Estimates, from a fitted model

Columns: ML-estimated Debye temperature [K]; ML-estimated formation enthalpy [eV/atom]; ML-estimated atomic volume [Å³]; ML-estimated thermal conductivity [W/(m K)]; ML-estimated bulk modulus [GPa]
Mo5AsB2 = 466 -0.34 12.70 22.4 270
GdGePt2 = 232 -1.0 18.46 11.1 140
Co2NdSn = 291 -0.42 18.20 10.1 100
Nb3Si6Co4 = 529 -0.66 12.90 7.6 210
EuNi13 = 396 -0.09 12.16 51 160
V2Sn19.4Ge0.8 = 191 -0.05 25.5 11.7 55
MnIrGa3 = 302 -0.37 15.03 9.2 130
GaSi3CN = 713 -0.35 13.02 21.2 150
NbAlPr2 = 200 -0.21 25.7 5.4 57
PrCdGa = 281 -0.56 23.8 2.09 68
Tm3As = 221 -0.9 25.9 1.66 63
V2CS [P63/mmc, No. 194] = 598 -0.78 11.50 20.3 200
Ta0.42Ni4Sb3.65Sn8.35 = 258 -0.23 21.7 24.8 90
Ba0.85Ir3.96Rh0.04As12 [Im-3, No. 204] = 309 -0.55 19.02 5.2 140
DyMgNi = 245 -0.29 20.8 17.1 60
Pb1.3Bi0.7Pd = 152 -0.25 24.1 14.8 69
Fe2As0.9Si0.1 = 308 -0.14 12.88 4.43 150
CeV6Bi6 [P6/mmm, No. 191] = 220 -0.21 22.1 1.95 70
CaMgIn = 265 -0.37 27.4 28.0 39
TbCl3O12 = 290 -0.64 13.49 1.91 36
Na12CeZn3P7 = 323 -0.63 22.8 1.65 34
Na0.85K0.15AlSi = 367 -0.19 22.1 3.55 40
Ce3Si9B36C [R3m] = 875 -0.33 10.21 17.2 170
Fe2GaC = 458 -0.07 10.81 13.3 180
Pb0.95Ba0.05F2 = 213 -2.4 17.55 1.01 59
BiAl2Au5 [I4/mmm, No. 139] = 147 -0.22 18.29 20.8 110
SnPt2 [P63/mmc, No. 194] = 220 -0.46 17.30 25.1 180
Bi2PdCo = 183 -0.11 20.3 15.5 90
TaZn = 342 -0.10 15.83 26.5 170
Mn2.94Ga1.06 = 381 -0.18 13.77 9.7 90
Fe0.69Co0.31 = 471 -0.08 11.74 101 170
Zr5Co1.1Ge1.9 [P63/mcm, No. 193] = 337 -0.70 19.15 8.9 120